Output of a DFT surrogate (not simulated directly)

Calculations on a (112)-oriented surface of Al-Zn-Ga-Fe compound Al18Zn4Ga2Fe3 [Immm] with ML-BEEF-vdW, on RPBE's structures yield a COOH adsorption energy (BEEF-vdW) of -1.28 eV.